Neural-network predictions for materials that may not exist (not first-principles results).

| crystal | symmetry | method | remark | result |
|---|---|---|---|---|
| R$\bar{3}$m KLaO$_{2}$ (0001) on top of C2/c PrNbO$_{4}$ (22$\bar{1}$) | - | ML-r2SCAN+rVV10 with HSE06 band edges | 4f levels left out | valence band offset ΔE$_{v}$ (positive if lower in PrNbO$_{4}$) 4.2 eV |
| amorphous Ba61La39 oxide | - | ML-r2SCAN+rVV10 | a learned potential made the glass | Young's modulus 45 GPa |
| rhombohedral Sc$_{4}$MgZnGa$_{2}$ | R$\bar{3}$m, no. 166 | ML-r2SCAN | - | free-carrier plasma frequency 2.7 eV |
| orthorhombic Sc$_{12}$Ni$_{5}$Bi | Immm, no. 71 | ML-r2SCAN | - | free-carrier plasma frequency 1.5 eV |